# Learned estimates of DFT results for possibly hypothetical materials (not simulated directly)

Formula  Method  Remark  Work of adhesion (at most twice the metal's surface energy) [J/m²]
Al-terminated Ti2AlN(0001) with a Ga(010) overlayer  ML-r2SCAN+rVV10  this method failed a lab check  2.04
CoAl(110) on Ru-ended RuSi(111) (caesium chloride structure)  ML-r2SCAN+rVV10  this method failed a lab check  3.47
TiAl(101) on Nb2O5(111) (B-type pentoxide structure)  ML-r2SCAN+rVV10  this method failed a lab check  2.18
Pd(001) on NiGe(111) (MnP structure)  ML-r2SCAN+rVV10  this method failed a lab check  3.46
C49-structured TiSi2(111) with a Co(0001) overlayer  ML-r2SCAN+rVV10  this method failed a lab check  3.51
Ni(001) on MoC(10−11) (tungsten carbide structure)  ML-r2SCAN+rVV10  this method failed a lab check  4.33
WB(112) with a Cu3Au(111) overlayer  ML-r2SCAN+rVV10  this method failed a lab check  3.19
PbWO4(101) with a Pt3Sn(111) overlayer  ML-r2SCAN+rVV10  this method failed a lab check  0.65
Al(111) on ZrN(110) (rock salt structure)  ML-r2SCAN+rVV10  this method failed a lab check  2.02
Nb(110) on NbN(001) (rock salt structure)  ML-r2SCAN+rVV10  this method failed a lab check  3.13
Ta3N5(110) with a Ta(110) overlayer  ML-r2SCAN+rVV10  this method failed a lab check  2.94
Ta-terminated Ta2N(0001) with a Sn(100) overlayer  ML-r2SCAN+rVV10  this method failed a lab check  1.18
WO3(010) with a Ca(001) overlayer  ML-r2SCAN+rVV10  this method failed a lab check  1.11
CaTiO3(100) with an Ag(111) overlayer  ML-r2SCAN+rVV10  this method failed a lab check  0.69
ZnO(11−20) with a Mo(110) overlayer  ML-r2SCAN+rVV10  this method failed a lab check  2.38
MoB2(01−12) with a Na(110) overlayer  ML-r2SCAN+rVV10  this method failed a lab check  0.53
Cr(110) on Hf-ended SrHfO3(010) (orthorhombic perovskite structure)  ML-r2SCAN+rVV10  this method failed a lab check  1.77
ZnO(11−20) with a Zr(0001) overlayer  ML-r2SCAN+rVV10  this method failed a lab check  3.05
W2C(101) with a Ru(0001) overlayer  ML-r2SCAN+rVV10  this method failed a lab check  4.73
Ti-terminated Ti2SC(0001) with a Sc(0001) overlayer  ML-r2SCAN+rVV10  this method failed a lab check  3.15
ZnWO4(010) with a Ca(001) overlayer  ML-r2SCAN+rVV10  this method failed a lab check  1.09
Cr(110) on GeO2(100) (rutile structure)  ML-r2SCAN+rVV10  this method failed a lab check  2.54
Al(111) on Al-ended Ti2AlN(0001) (211 MAX structure)  ML-r2SCAN+rVV10  this method failed a lab check  2.04
BaWO4(001) with a Ba(110) overlayer  ML-r2SCAN+rVV10  this method failed a lab check  0.57